# Estimates from a network trained on simulations (not simulated directly)

compound; symmetry; theory; remark; result
Au(001) on WO2(111) (tugarinovite structure); -; ML-r2SCAN+rVV10; this method failed a lab check; work of separation 1.42 J/m²
Ti3WMn2; P4/mmm; ML-HSE06 hybrid DFT; -; predicted band gap 0.00 eV
non-crystalline HfScOxNy (Hf:Sc = 92:8, O:N = 93:7); -; ML-r2SCAN with HSE06's shift; "a learned potential made the glass; this method failed a lab check"; predicted Tauc gap energy E_T 4.51 eV
LiMo3O8; C2/m; ML-r2SCAN meta-GGA; -; bulk modulus 62 GPa